Values estimated by a neural network.

ML-r2SCAN+rVV10 run on As2S5 in P21/c, (10-2) surface finished: IP = 6.10 eV